# ML estimates for materials that may not exist (not first-principles results)

Q: What does ML-r2SCAN+rVV10 give for amorphous Sn-In-Y-O (cation ratio Sn:In:Y = 83:12:5) (remark: a learned potential made the glass)?
A: The E is 126 GPa.

Task: estimate the ML-r2SCAN+rVV10 result for amorphous LaAlBON (23.6 at.% La, 15.3 at.% Al, 2.5 at.% B, 51.6 at.% O and 7 at.% N) (remark: a learned potential made the glass).
Answer: E 87 GPa

Q: What does ML-r2SCAN+rVV10 give for amorphous tantalum strontium oxide (Ta<sub>0.64</sub>Sr<sub>0.36</sub>O<sub>1.96</sub>) (remark: a learned potential made the glass)?
A: The E is 72 GPa.

Q: What does ML-r2SCAN+rVV10 give for amorphous Hf79Zr16Ta5 oxide (remark: a learned potential made the glass)?
A: The E is 147 GPa.